Properties predicted by machine learning for known or invented materials.

Li11Mg2Ga5Al6O24 (space group C2/m) | ML-HSE06 | refractive index 1.76
cubic Ta2SrBa3Br2O12 (space group Fm-3m, No. 225) | ML-HSE06 | refractive index 2.04
triclinic Ga10O11 (space group P-1, No. 2) | ML-r2SCAN+U and HSE06 | refractive index 2.08
tetragonal Hf2CaBaN4 (space group P4mm, No. 99) | ML-r²SCAN | refractive index 2.56
GaSi4N2H4Cl3 (space group C2/c) | ML-r2SCAN and r2SCAN+rVV10 | refractive index 1.90
monoclinic Al2Ca5Ge3O14 (space group C2/c, No. 15) | ML-r²SCAN | refractive index 1.86
monoclinic Mo2ZnO5 (space group Cm, No. 8) | ML-r²SCAN | refractive index 2.70
tetragonal Cu3Cd4Zr3KP9 (space group I-42d, No. 122) | ML-HSEsol, of the electrons alone, at long wavelengths | refractive index 3.55
Cs2LiErBr6 (space group Fm-3m) | ML-HSE06 | refractive index 1.77
rhombohedral PuCa8LiBa3O22 (space group R-3c, No. 167) | ML-HSE06 | refractive index 1.91
orthorhombic K3ScAl2O6 (space group Pnnm, No. 58) | ML-r2SCAN0, of the electrons alone, at long wavelengths | refractive index 1.649
SnVO3 (space group Cmcm) | ML-HSE06 | refractive index 2.25
triclinic WMgLa2O6 (space group P-1, No. 2) | ML-HSE06 | refractive index 2.15
Mg2AlAgSe3S (space group P-1) | ML-HSE06 | refractive index 2.20
triclinic Al2Sr2O5 (space group P-1, No. 2) | ML-HSE06 | refractive index 1.68
Sr2(NF4)F3 (space group Pnma) | ML-r2SCAN and r2SCAN+rVV10 | refractive index 1.504